# Neural-network predictions for known or invented materials (not first-principles results)

| Crystal | Space group | Theory | Colour CIELAB (L*) |
|---|---|---|---|
| SnRhZr2 | Pmc21 | ML-r²SCAN | 76.6 |